# Values estimated by a neural network for real and hypothetical materials

crystal & symmetry & system & theory & remark & result \\
\hline
monolayer MoTe2 on VS2 & - & - & ML-r2SCAN+rVV10 & - & ideal work of separation (unrelaxed) 0.35 J m⁻² \\
LaO & Fddd & - & ML-r2SCAN+rVV10, from the Fermi surface & - & directionally averaged Drude plasma energy 1.48 eV \\
La$_{4}$ScMg & P4/mmm & - & ML-DFT-r2SCAN & - & plasma frequency 2.97 eV \\
Cd$_{4}$Ge$_{4}$SbAs$_{7}$ & F$\bar{4}$3m & - & ML-DFT-r2SCAN & - & rigidity modulus 27.1 GPa \\
ScNi$_{2}$GeAs (1 1 2) surface & P4/nmm & - & ML-RPBE & - & H adsorption energy (RPBE) -0.40 eV \\
amorphous SiO$_{2}$/HfO$_{2}$ interface modified by an oxide layer of 75 at.% Ag and 25 at.% Tm on a cation basis & - & - & ML-DFT-r2SCAN & a learned potential made the glass; this method failed a lab check; the HfO2 is largely crystalline & threshold voltage shift -0.872 V \\
BaIn4PbS8 & Pnma & - & ML-r2SCAN+rVV10 & - & bulk elastic modulus 50.5 GPa \\
KMoO(PO$_{4}$)Cl & P4/nmm & - & ML-r2SCAN+U and HSE06 & - & total (electronic + ionic) dielectric constant 7.8 \\
AgPb gate electrode on amorphous HfO$_{2}$ & - & - & ML-DFT-r2SCAN & a learned potential made the glass & work of separation W$_{sep}$ without relaxation 0.25 J m⁻² \\
Ag & Fm-3m & dilute Sb solute & ML-DFT-r2SCAN & - & dissolution energy from the elemental solute 0.23 eV \\
Fr$_{2}$Zn$_{2}$Te$_{2}$S & C2/m & - & ML-r2SCAN+rVV10 & - & effective mass of electrons 0.28 m_0 \\
Al5Zn14Ni & Fm-3m & - & ML-DFT-r2SCAN & - & average linear thermal expansion coefficient at 300 K 20.0 ppm/K \\
Pd(111) contact to α-In$_{2}$Se$_{3}$ monolayer (octahedral In down) & - & - & ML-r2SCAN+rVV10 with HSE06 band edges & this method failed a lab check & n-SBH -0.20 eV \\
Y$_{2}$GeTe$_{3}$RuS$_{3}$ & P2/m & - & ML-r2SCANh & - & optical permittivity ε$_{opt}$ 10.3 \\
Pd$_{6}$Ag$_{5}$Sb (0 1 1) surface & Pmmm & - & ML-DFT-r2SCAN & - & work function φ 4.58 eV \\
Li$_{2}$CdGa$_{2}$O$_{5}$ & C222 & - & an ML model of a calculation of effective masses (r2SCAN on HSE06's structure, without spin-orbit coupling) & - & ⟨m$_{h}$*⟩ 2.83 m_0 \\
CaLaMo$_{2}$O$_{8}$ & I$\bar{4}$ & molybdenum-site manganese, in the growth that favours it most & ML-r2SCAN with HSE06 band edges & further charges may be stable & formation energy with the Fermi level at midgap 1.08 eV \\
Rb$_{2}$PuF$_{2}$Cl$_{4}$ & C2/m & - & ML-r2SCAN+rVV10 & - & effective mass of electrons 28 m_0 \\
Ti$_{3}$Ga$_{2}$TeIr$_{2}$ & P$\bar{6}$m2 & - & ML-DFT-r2SCAN & - & plasma frequency 2.53 eV \\
SrMgCuSi2 & P6/mmm & - & ML-DFT-r2SCAN & - & bulk elastic modulus 69 GPa \\
Hf$_{0.85}$Zn$_{0.15}$O$_{1.85}$ glass & - & - & ML-r2SCAN+rVV10 & a learned potential made the glass & modulus of elasticity in tension 144 GPa \\
Li4B2SbTe2At3 & P-4m2 & - & ML-r2SCAN+rVV10 & - & rigidity modulus 11.6 GPa \\
Pd$_{5}$Tl & Pmm2 & - & ML-DFT-r2SCAN & - & room-temperature resistivity 17.5 uOhm cm \\
LaScO$_{3}$/KTaO$_{3}$ interface (substrate: PrScO$_{3}$(001)) & - & - & an ML model of a dielectric-dependent hybrid + spin-orbit coupling & this method failed a lab check & conduction-band offset (second layer minus the first layer) -2.50 eV \\